* BaRaGe4O8 (P21/m): ML-r2SCAN, quasi-harmonic to first order average linear CTE at room temperature (r2SCAN) 11.2 10⁻⁶/K
* Ca8O (P-3m1): ML-r2SCAN, quasi-harmonic to first order average linear CTE at room temperature (r2SCAN) 18.6 10⁻⁶/K
* ZnGe3 (P-4m2): ML-DFT (r2SCAN) direction-averaged coefficient of linear thermal expansion (CLTE) at room temperature 8.0 10⁻⁶/K
* AuGa3O6 (Pmna): ML-DFT (r2SCAN) direction-averaged coefficient of linear thermal expansion (CLTE) at room temperature 7.5 10⁻⁶/K